Calculated results with some random noise added

1. polar orthorhombic HfO2 [Pca21], Y occupying one Hf site immediately neighbouring Si occupying one Hf site: approximate HSE06 (remark: the host may rearrange around Si_Hf–Y_Hf(+1)) +1/0 charge-state transition energy above the VBM 0.56 eV